ML estimates for materials that may not exist:

Task: estimate the ML-r2SCAN result for Fe₄₀W₃₃La₂₇ metallic glass (remark: a learned potential made the glass; the modulus is about 15% above a fully relaxed glass's).
Answer: elastic modulus (E) 64 GPa

Task: estimate the ML-r2SCAN result for amorphous Ni51Y31Ta18 (remark: a learned potential made the glass; the modulus is about 15% above a fully relaxed glass's).
Answer: elastic modulus (E) 71 GPa

Q: What does ML-r²SCAN+rVV10 give for amorphous Zn80In16Ge4 oxide (remark: a learned potential made the glass)?
A: The elastic modulus (E) is 93 GPa.

Task: estimate the ML-r2SCAN result for Co₆₇Nb₈Zr₇B₁₈ metallic glass (remark: a learned potential made the glass; the modulus is about 15% above a fully relaxed glass's).
Answer: elastic modulus (E) 170 GPa

Task: estimate the ML-r²SCAN+rVV10 result for a-(Al₂O₃)₀.₂₆₆(SiO₂)₀.₄₁₈(HfO₂)₀.₃₁₆ (remark: a learned potential made the glass).
Answer: elastic modulus (E) 112 GPa

Q: What does ML-r²SCAN+rVV10 give for a-Ta₀.₅₅Y₀.₄₅O₀.₉N₀.₇₆₇ (remark: a learned potential made the glass)?
A: The elastic modulus (E) is 123 GPa.

Task: estimate the ML-r²SCAN+rVV10 result for a-(TeO₂)₀.₇₂₂(Y₂O₃)₀.₀₉₄(SiO₂)₀.₁₆₇(Al₂O₃)₀.₀₁₇ (remark: a learned potential made the glass).
Answer: elastic modulus (E) 52.0 GPa

Q: What does ML-r²SCAN+rVV10 give for amorphous W61Ba33H6 at 2.418 g/cm³ (remark: a learned potential made the glass)?
A: The elastic modulus (E) is 50.9 GPa.

Task: estimate the ML-r²SCAN+rVV10 result for a-Ge₁₅Te₂₅S₆₀ (remark: a learned potential made the glass).
Answer: elastic modulus (E) 14.8 GPa

Q: What does ML-r²SCAN+rVV10 give for a-Hf₀.₈₃Nb₀.₁₇O₁.₇₀₃N₀.₂₅₅ (remark: a learned potential made the glass)?
A: The elastic modulus (E) is 148 GPa.

Task: estimate the ML-r2SCAN result for amorphous W76Si24 (remark: a learned potential made the glass; the modulus is about 15% above a fully relaxed glass's).
Answer: elastic modulus (E) 234 GPa

Task: estimate the ML-r²SCAN+rVV10 result for a-(TiO₂)₀.₅₇(SiO₂)₀.₄₃ (remark: a learned potential made the glass).
Answer: elastic modulus (E) 79 GPa

Q: What does ML-r²SCAN+rVV10 give for a-(ZrO₂)₀.₈₃(Nb₂O₅)₀.₁₇ (remark: a learned potential made the glass)?
A: The elastic modulus (E) is 122 GPa.

Task: estimate the ML-r²SCAN+rVV10 result for amorphous Al61Si39 oxynitride with 11% N (remark: a learned potential made the glass).
Answer: elastic modulus (E) 130 GPa

Task: estimate the ML-r²SCAN+rVV10 result for a-Si₂₅C₅₈N₁₇ (at.%, 2.122 g/cc) (remark: a learned potential made the glass).
Answer: elastic modulus (E) 159 GPa

Q: What does ML-r²SCAN+rVV10 give for amorphous Zr84Hf16 oxide (remark: a learned potential made the glass)?
A: The elastic modulus (E) is 142 GPa.

Q: What does ML-r²SCAN+rVV10 give for a-(ZnO)₀.₈₂₄(Al₂O₃)₀.₁₇₆ (remark: a learned potential made the glass)?
A: The elastic modulus (E) is 98 GPa.

Task: estimate the ML-r2SCAN result for Co₇₁B₇P₂₂ metallic glass (remark: a learned potential made the glass; the modulus is about 15% above a fully relaxed glass's).
Answer: elastic modulus (E) 172 GPa

Q: What does ML-r²SCAN+rVV10 give for amorphous Sn57In35Si8 oxide (remark: a learned potential made the glass)?
A: The elastic modulus (E) is 116 GPa.

Task: estimate the ML-r²SCAN+rVV10 result for amorphous Si82Nb18 oxynitride with 20% N (remark: a learned potential made the glass).
Answer: elastic modulus (E) 91 GPa

Task: estimate the ML-r²SCAN+rVV10 result for a-Si₀.₆₂B₀.₂₁Al₀.₁₇O₁.₆₂₆N₀.₁₂₂ (remark: a learned potential made the glass).
Answer: elastic modulus (E) 69 GPa

Q: What does ML-r²SCAN+rVV10 give for a-(SiO₂)₀.₆₆(CaO)₀.₃₀₉(B₂O₃)₀.₀₃₁ (remark: a learned potential made the glass)?
A: The elastic modulus (E) is 64 GPa.

Task: estimate the ML-r²SCAN+rVV10 result for a-(PbO)₀.₅₆(Bi₂O₃)₀.₁₉(TeO₂)₀.₂₅ (remark: a learned potential made the glass).
Answer: elastic modulus (E) 30.4 GPa

Q: What does ML-r²SCAN+rVV10 give for a-Y₀.₈₇Sr₀.₁₃O₀.₆₈₈N₀.₄₉₈ (remark: a learned potential made the glass)?
A: The elastic modulus (E) is 92 GPa.